compound	symmetry	case	theory	remark	(0/-) defect level above the top of the valence band [eV]
La7AlP8	F-43m, no. 216	native P interstitial	ML-r2SCAN with HSE06 band edges	further charges may be stable	0.59
AcOF	R-3m, no. 166	native Ac interstitial	ML-HSE06	further charges may be stable	5.24
Ga4ZrO8	C2/m, no. 12	O-site C	ML-HSE06	further charges may be stable	3.04
In2S3	P61, no. 169	S-site N	ML-HSE06	further charges may be stable	0.79